ZrSiSe contact to HfS₂ monolayer by ML-r²SCAN+rVV10 with HSE06 band edges (remark: this method failed a lab check) → Schottky barrier height for electrons 0.29 eV
Ag(100) contact to MoTe₂ monolayer by ML-r²SCAN+rVV10 with HSE06 band edges (remark: this method failed a lab check) → Schottky barrier height for electrons 0.47 eV